orthorhombic CdMgBaSb2 (Pnma) by ML-HSE06 -> high-frequency dielectric constant ε_∞ 11.3
triclinic Li2Sn3Ge21At2Os6 (P1) by ML-r²SCAN -> r2SCAN electronic dielectric constant 19.4
trigonal Zn2MgAs2 (P-3m1) by ML-r²SCAN -> high-frequency dielectric constant ε_∞ 12.5
ScGa7O12 (P-1) by ML-HSE06 -> high-frequency dielectric constant ε_∞ 3.60
cubic Cs2LiYB6H24 (Fm-3) by ML-r²SCAN -> high-frequency dielectric constant ε_∞ 2.59
orthorhombic TiCaSrO4 (Pmc21) by ML-HSE06, on the structure from r2SCAN -> optical dielectric constant ε_∞ calculated with HSE06 4.29
monoclinic Mo2V3PO14 (P2) by ML-HSE06, on the structure from r2SCAN+U -> high-frequency dielectric constant ε_∞ 4.91
tetragonal MgCaTe2 (I4/mcm) by ML-r²SCAN -> r2SCAN electronic dielectric constant 6.83
Sr2Al2Pt2O9 (P-1) by ML-r²SCAN -> high-frequency dielectric constant ε_∞ 4.08
rhombohedral Bi2W3O12 (R-3c) by ML-HSE06 -> high-frequency dielectric constant ε_∞ 3.89
Ca2NbO3N (Cmc21) by ML-r²SCAN -> high-frequency dielectric constant ε_∞ 4.39
CdGa4As4S (R3m) by ML-r²SCAN -> high-frequency dielectric constant ε_∞ 10.3
monoclinic Ni5Ca6O15 (P21) by ML-r2SCAN+U and HSE06 -> high-frequency dielectric constant ε_∞ 5.11
Zn2SnSiN4 (I-42m) by ML-r²SCAN -> high-frequency dielectric constant ε_∞ 5.86
hexagonal Ga3Cd3La9Se7S14 (P63) by ML-HSE06 -> high-frequency dielectric constant ε_∞ 6.53
orthorhombic VCrMnO4 (Imma) by ML-HSE06 -> high-frequency dielectric constant ε_∞ 4.59